Surrogate-model predictions

With ML-estimated r2SCAN+rVV10, we obtain for VTc (111) with a zirconium (0001) overlayer an ideal work of separation (W$_{sep}$) of 4.72 J/m^2.

Calculations on P-4m2 HgCdTe2(100) [zincblende (110)] on R-3m CaCN2(01-12) with ML-estimated r2SCAN+rVV10 yield an ideal work of separation (W$_{sep}$) of 0.33 J/m^2.

Calculations on Pnma IrSi(010) on P63/mmc Cr2AlC(0001) with ML-estimated r2SCAN+rVV10 yield an ideal work of separation (W$_{sep}$) of 4.48 J/m^2.

With ML-estimated r2SCAN+rVV10, we obtain for P6/mmm LaCu2(10-11) on Fm-3m TbTe(100) an ideal work of separation (W$_{sep}$) of 1.29 J/m^2.

Calculations on palladium monotelluride (10$\bar{1}$0) with a Nb$_5$Se$_4$ (110) overlayer with ML-estimated r2SCAN+rVV10 yield an ideal work of separation (W$_{sep}$) of 0.77 J/m^2.

Calculations on Ia-3 Lu2O3(100) on Pa-3 MgTe2(100) with ML-estimated r2SCAN+rVV10 yield an ideal work of separation (W$_{sep}$) of 1.21 J/m^2.

With ML-estimated r2SCAN+rVV10, we obtain for bismuth indate (110) with a titanium nickel tin (100) overlayer an ideal work of separation (W$_{sep}$) of 1.87 J/m^2.

With ML-estimated r2SCAN+rVV10, we obtain for Fm-3m LiF(100) on Fm-3m GeTe(100) an ideal work of separation (W$_{sep}$) of 0.21 J/m^2.

With ML-estimated r2SCAN+rVV10, we obtain for Mo$_3$Al$_2$C (100) with an erbium antimonide (100) overlayer an ideal work of separation (W$_{sep}$) of 2.28 J/m^2.

Calculations on C2/c Cu6Sn5(100) on R-3 MgTiO3(10-14) with ML-estimated r2SCAN+rVV10 (remark: this method failed a lab check: work of separation) yield an ideal work of separation (W$_{sep}$) of 0.76 J/m^2.

Calculations on aluminum (111)/Sr-terminated strontium molybdate(IV) (001) (cubic perovskite structure) with ML-estimated r2SCAN+rVV10 (remark: this method has passed no lab check, and failed one on pairs that react) yield a separation work of 1.03 J/m^2.

Calculations on t-ZrO$_2$ (101) with a SrZn$_2$P$_2$ (0001) overlayer with ML-estimated r2SCAN+rVV10 yield an ideal work of separation (W$_{sep}$) of 0.82 J/m^2.

With ML-estimated r2SCAN+rVV10, we obtain for Ta$_3$B$_2$ (100) with a ruthenium dioxide (110) overlayer an ideal work of separation (W$_{sep}$) of 4.99 J/m^2.

Calculations on sodium (110)/lanthanum oxyorthosilicate ($\bar{1}$01) (X1 oxyorthosilicate structure) with ML-estimated r2SCAN+rVV10 (remark: this method failed a lab check: a work of adhesion's change between two substrates) yield a separation work of 0.54 J/m^2.

Calculations on beryllium (0001)/C-terminated Ti$_3$AlC (111) (antiperovskite structure) with ML-estimated r2SCAN+rVV10 (remark: this method has passed no lab check, and failed one on pairs that react) yield a separation work of 3.87 J/m^2.

With ML-estimated r2SCAN+rVV10, we obtain for rubidium hexachloroplatinate (111) with a molybdenum disilicide (110) overlayer (remark: this method failed a lab check: work of separation) an ideal work of separation (W$_{sep}$) of 0.77 J/m^2.

With ML-estimated r2SCAN+rVV10, we obtain for silver aluminum selenide (103) with a copper zinc silicon sulfide (010) overlayer an ideal work of separation (W$_{sep}$) of 0.37 J/m^2.

Calculations on I4/mcm Ta2Ni(110) on R3m GeTe(11-20) with ML-estimated r2SCAN+rVV10 (remark: this method failed a lab check: work of separation) yield an ideal work of separation (W$_{sep}$) of 3.18 J/m^2.

Calculations on hafnium carbide (100) with a zirconium silicon selenide (001) overlayer with ML-estimated r2SCAN+rVV10 yield an ideal work of separation (W$_{sep}$) of 0.63 J/m^2.

With ML-estimated r2SCAN+rVV10, we obtain for calcium bromide (010) with a copper indium diselenide (110) overlayer an ideal work of separation (W$_{sep}$) of 0.31 J/m^2.

With ML-estimated r2SCAN+rVV10, we obtain for Ag$_2$BaGeS$_4$ (001) with a dihafnium sulfide (10$\bar{1}$2) overlayer (remark: this method failed a lab check: work of separation) an ideal work of separation (W$_{sep}$) of 2.74 J/m^2.

Calculations on tantalum arsenide (103) with a MgAg (110) overlayer with ML-estimated r2SCAN+rVV10 yield an ideal work of separation (W$_{sep}$) of 1.63 J/m^2.

Calculations on diiridium phosphide (110) with an iridium (100) overlayer with ML-estimated r2SCAN+rVV10 yield an ideal work of separation (W$_{sep}$) of 4.96 J/m^2.

Calculations on CuZn (110)/Pt-terminated PtCoO$_2$ (0001) (delafossite structure) with ML-estimated r2SCAN+rVV10 (remark: this method has passed no lab check, and failed one on pairs that react) yield a separation work of 4.76 J/m^2.